Estimates for ideal, clean interfaces

* Cmcm TaB(010) on Fm-3m TbAs(100): ML-predicted r2SCAN+rVV10 work of separation W_sep 2.7 J/m²
* SrMg2Sb2 (0001) on RbSmS2 (0001): ML-predicted r2SCAN+rVV10 work of separation W_sep 0.21 J/m²
* Nb2C (011) on FeAs2 (001): ML-predicted r2SCAN+rVV10 (remark: this method failed a lab check: work of separation) work of separation W_sep 3.49 J/m²
* DyH2 (110) on KF (100): ML-predicted r2SCAN+rVV10 (remark: this method failed a lab check: work of separation) work of separation W_sep 0.36 J/m²